# Learned estimates of DFT results (not calculations)

When the (20-3) face of Ta5Sc5Zr10As12 (space group P2/m, #10) is calculated with ML-DFT-r2SCAN, the surface energy is 1.58 J/m².

We ran ML-DFT-r2SCAN on the (001) face of AlInAg2Te3Se (space group P1, #1) and found that its surface energy is 0.32 J/m².

We ran ML-DFT-r2SCAN on the (150) face of FeGa3Rb4O8 (space group Imm2, #44) and found that its surface energy is 0.85 J/m².

When the (20-1) surface of Tl2Cu2Th3Se8 (space group C2/m) is calculated with ML-DFT-r2SCAN, the surface energy is 0.22 J/m².

We ran ML-DFT-r2SCAN on the (11-1) face of Sr(SCN)2 (strontium thiocyanate) (space group C2/c, #15) and found that its surface energy is 0.19 J/m².

We ran ML-DFT-r2SCAN on the (310) face of Ni3Ge (space group P4_2/n, #86) and found that its surface energy is 1.88 J/m².

We ran ML-DFT-r2SCAN on the (10-12) face of Dy10BAsS10 (space group P3m1, #156) and found that its surface energy is 0.80 J/m².

We ran ML-DFT-r2SCAN on the (110) face of SnZnRuCo (space group F-43m, #216) and found that its surface energy is 1.54 J/m².

We ran ML-DFT-PBEsol on the (101) face of WNbB3 (space group Cmcm, #63) and found that its surface energy is 2.44 J/m².

We ran ML-rev-vdW-DF2 on the (30-31) face of Ni2Ta (space group P6_3/mmc, #194) and found that its surface energy is 2.96 J/m².

When the (100) surface of BeCd4Te5 (space group I-4m2) is calculated with ML-r²SCAN+rVV10, the surface energy is 0.39 J/m².

We ran ML-DFT-r2SCAN on the (10-1) face of Ag6Sr10Cs2Sb2Se11 (space group P-1, #2) and found that its surface energy is 0.38 J/m².

When the (01-13) face of AlAcOF4 (space group P3m1, #156) is calculated with ML-DFT-r2SCAN, the surface energy is 0.85 J/m².

When the (100) surface of YFeO3 (space group Pnma) is calculated with ML-r²SCAN+rVV10, the surface energy is 1.57 J/m².

We ran ML-DFT-r2SCAN on the (0001) surface of AlRhO3 (space group P63/mmc) and found that its surface energy is 2.17 J/m².

We ran ML-DFT-r2SCAN on the (101) face of RhCr2V3 (space group P4/mmm, #123) and found that its surface energy is 2.62 J/m².

When the (11-20) surface of BaCu9Zn4 (space group R3c) is calculated with ML-DFT-r2SCAN, the surface energy is 1.15 J/m².

When the (10-11) face of ZrHf2Se6 (space group P-3m1, #164) is calculated with ML-DFT-r2SCAN, the surface energy is 0.38 J/m².

We ran ML-r²SCAN+rVV10 on the (100) face of Cu3IrPo4 (space group P-43m, #215) and found that its surface energy is 0.49 J/m².

We ran ML-DFT-r2SCAN on the (10-14) face of Th2Zn17-type Zn17Sm2 and found that its surface energy is 1.32 J/m².

We ran ML-r²SCAN+rVV10 on the (001) surface of Si2H4O2SeS (space group Pc) and found that its surface energy is 0.14 J/m².

We ran ML-DFT-r2SCAN on the (001) face of MgLi8 (space group I4/mmm, #139) and found that its surface energy is 0.48 J/m².

We ran ML-r²SCAN+rVV10 on the (210) face of VK2SbS5 (space group Pnma, #62) and found that its surface energy is 0.27 J/m².

When the (0001) face of TaRuRaO6 (space group P312, #149) is calculated with ML-DFT-r2SCAN, the surface energy is 0.72 J/m².

We ran ML-DFT-r2SCAN on the (102) face of GaMg2AgSe4 (space group I-42m, #121) and found that its surface energy is 0.48 J/m².

We ran ML-DFT-r2SCAN on the (21-31) face of Pr2Mg2S15 (space group R-3m, #166) and found that its surface energy is 0.32 J/m².

We ran ML-DFT-r2SCAN on the (1-12) face of CoZn9Cd3 (space group P1, #1) and found that its surface energy is 0.80 J/m².

When the (321) surface of La2GdSc (space group Fm-3m) is calculated with ML-DFT-r2SCAN, the surface energy is 0.87 J/m².

When the (101) face of Zn7Ni16GeTe8Se16 (space group Pm, #6) is calculated with ML-DFT-r2SCAN, the surface energy is 0.40 J/m².

When the (001) surface of Nb2VTeSe8 (space group P21/m) is calculated with ML-DFT-r2SCAN, the surface energy is 0.10 J/m².

When the (0001) surface of NaPd6P4 (space group P-6m2) is calculated with ML-DFT-r2SCAN, the surface energy is 0.83 J/m².

We ran ML-r²SCAN+rVV10 on the (11-1) surface of CsHIBr (space group Pm) and found that its surface energy is 0.17 J/m².